Machine-learning estimates, not calculations

formula; functional; remark; result
Fdd2 Y3Ge5(001) on Pbca PdSe2(001); ML-predicted r²SCAN+rVV10; this method failed a lab check: work of separation; ideal work of separation (W_sep) 0.94 J/m^2
hexagonal tungsten carbide (112̄0)/rhombohedral calcium carbonate (101̄1); ML-predicted r²SCAN+rVV10; this method failed a lab check: work of separation; ideal work of separation (W_sep) 0.9 J/m^2
yttrium(0001)/K-terminated potassium magnesium fluoride (001); ML-predicted r²SCAN+rVV10; this method failed a lab check: a work of adhesion's change between two substrates; separation work 0.47 J/m^2
tetragonal tungsten disilicide (101)/tetragonal InGaAs₂(100) [zincblende (110)]; ML-predicted r²SCAN+rVV10; this method failed a lab check: work of separation; ideal work of separation (W_sep) 1.47 J/m^2
cubic lead(100)/cubic sodium(111); ML-predicted r²SCAN+rVV10; -; ideal work of separation (W_sep) 0.86 J/m^2
orthorhombic barium metaplumbate (110)/orthorhombic lanthanum yttrium oxide (110); ML-predicted r²SCAN+rVV10; -; ideal work of separation (W_sep) 2.69 J/m^2
cubic copper(111)/cubic PtIn₂(110); ML-predicted r²SCAN+rVV10; -; ideal work of separation (W_sep) 2.48 J/m^2
rhombohedral cesium dichloroiodide (112̄0)/monoclinic indium germanate (111); ML-predicted r²SCAN+rVV10; -; ideal work of separation (W_sep) 0.37 J/m^2
Im-3m Fe(110) on Fm-3m Rh2P(111); ML-predicted r²SCAN+rVV10; -; ideal work of separation (W_sep) 3.25 J/m^2
orthorhombic tin monosulfide (100)/hexagonal barium aluminate (0001); ML-predicted r²SCAN+rVV10; -; ideal work of separation (W_sep) 0.62 J/m^2
tetragonal tin(110)/orthorhombic TaNi₃(010); ML-predicted r²SCAN+rVV10; -; ideal work of separation (W_sep) 3.57 J/m^2
cubic calcium(111)/orthorhombic BaCu₂S₂(100); ML-predicted r²SCAN+rVV10; this method failed a lab check: work of separation; ideal work of separation (W_sep) 1.95 J/m^2
hexagonal niobium nitride (101̄0)/orthorhombic YGe₃(001); ML-predicted r²SCAN+rVV10; -; ideal work of separation (W_sep) 1.48 J/m^2
P63/mmc Hf(10-11) on P63/mmc Ti2AlN(0001); ML-predicted r²SCAN+rVV10; -; ideal work of separation (W_sep) 4.17 J/m^2
orthorhombic Pb₂OClF(010)/tetragonal Sr₃Ti₂O₇(001); ML-predicted r²SCAN+rVV10; -; ideal work of separation (W_sep) 0.34 J/m^2
cubic rhodium(110)/cubic zinc sulfide (100); ML-predicted r²SCAN+rVV10; this method failed a lab check: work of separation; ideal work of separation (W_sep) 2.17 J/m^2
F-43m YNiBi(110) on P212121 Ag2GeO3(011); ML-predicted r²SCAN+rVV10; -; ideal work of separation (W_sep) 2.43 J/m^2
rhombohedral LiPb(112̄0)/cubic terbium arsenide (100); ML-predicted r²SCAN+rVV10; -; ideal work of separation (W_sep) 0.88 J/m^2
Fd-3m ScNi2(100) on Fm-3m BaSe(100); ML-predicted r²SCAN+rVV10; this method failed a lab check: work of separation; ideal work of separation (W_sep) 1.47 J/m^2
cubic boron arsenide (111)B/hexagonal yttrium fluorosulfide (0001); ML-predicted r²SCAN+rVV10; -; ideal work of separation (W_sep) 0.55 J/m^2
hexagonal magnesium(0001)/cubic ScPd₃(111); ML-predicted r²SCAN+rVV10; -; ideal work of separation (W_sep) 2.56 J/m^2
hexagonal yttrium disilicide (101̄0)/trigonal magnesium antimonide (0001); ML-predicted r²SCAN+rVV10; this method failed a lab check: work of separation; ideal work of separation (W_sep) 0.96 J/m^2
orthorhombic niobium monoboride (010)/cubic praseodymium dihydride (111); ML-predicted r²SCAN+rVV10; -; ideal work of separation (W_sep) 2.63 J/m^2
orthorhombic dicalcium silicate (100)/cubic potassium magnesium hydride (110); ML-predicted r²SCAN+rVV10; -; ideal work of separation (W_sep) 0.77 J/m^2